Estimates, from a fitted model

For the model, Na2Fe2S5 (sodium iron sulfide) gets an ML-estimated transverse velocity of 2.21 km s⁻¹.